## Ge0.6Se0.18Si0.13Sb0.09 glass
ML-r2SCAN with HSE06's shift results
remark: a learned potential made the glass; this method failed a lab check
predicted Tauc-plot optical bandgap: 0.52 eV

## amorphous Al52Zr40La8 oxide
ML-r2SCAN with HSE06's shift results
remark: a learned potential made the glass; this method failed a lab check
predicted Tauc-plot optical bandgap: 5.47 eV

## La0.82Ba0.18O1.41 glass
ML-r2SCAN with HSE06's shift results
remark: a learned potential made the glass; this method failed a lab check
predicted Tauc-plot optical bandgap: 4.63 eV

## hafnium zinc lanthanum oxynitride glass (Zn/(Hf+Zn+La) = 0.37, La/(Hf+Zn+La) = 0.15, N/(N+O) = 0.4)
ML-r2SCAN with HSE06's shift results
remark: a learned potential made the glass; this method failed a lab check
predicted Tauc-plot optical bandgap: 3.21 eV

## amorphous Mg40Si35Al25 oxide
ML-r2SCAN with HSE06's shift results
remark: a learned potential made the glass; this method failed a lab check
predicted Tauc-plot optical bandgap: 5.70 eV

## amorphous Al43Si31Sr16Zr10 oxide
ML-r2SCAN with HSE06's shift results
remark: a learned potential made the glass; this method failed a lab check
predicted Tauc-plot optical bandgap: 5.89 eV

## amorphous As5Ge5Te66Se24
ML-r2SCAN with HSE06's shift results
remark: a learned potential made the glass; this method failed a lab check
predicted Tauc-plot optical bandgap: 0.66 eV

## amorphous Nb15P12Te73
ML-r2SCAN with HSE06's shift results
remark: a learned potential made the glass; this method failed a lab check
predicted Tauc-plot optical bandgap: 0.73 eV